| formula | space group | system | theory | remark | result |
|---|---|---|---|---|---|
| RaCo2(PO4)2 | P2221 | - | ML-r²SCAN+U+rVV10 | - | hole eff. mass 14 m_e |
| a-(Ti<sub>0.69</sub>Zr<sub>0.31</sub>)O<sub>2</sub> | - | - | ML-r2SCAN | a learned potential made the glass | ε<sub>s</sub> 29 |
| monoclinic La<sub>5</sub>Sc<sub>4</sub>MnGa<sub>3</sub>Ni<sub>3</sub> | Pm, monoclinic | - | ML-r2SCAN | - | bulk modulus B 58 GPa |
| orthorhombic BaCu<sub>2</sub>Ge | Pmmn, orthorhombic | - | ML-r2SCAN | - | electrical resistivity at 300 K 34 μΩ cm |
| hexagonal Zr<sub>3</sub>Ni<sub>2</sub>AuZn<sub>3</sub> | P-62m, hexagonal | - | ML-r2SCAN | - | modulus of rigidity 55 GPa |
| cubic Rb<sub>2</sub>LiVTe<sub>6</sub> | Fm-3m, cubic | - | ML-r²SCAN+U+rVV10 | - | ΔH<sub>f</sub> -0.7 eV atom⁻¹ |
| tetragonal GdThSbO<sub>6</sub> | P4<sub>2</sub>nm, tetragonal | - | ML-r2SCAN | - | CBM effective mass 0.6 m_e |
| orthorhombic Ca<sub>3</sub>Ti<sub>2</sub>O<sub>7</sub> | Cmc2<sub>1</sub>, orthorhombic | chromium replacing titanium | ML-r²SCAN with HSE06 band edges | further charges may be stable | acceptor ionization energy (-/0) 2.3 eV |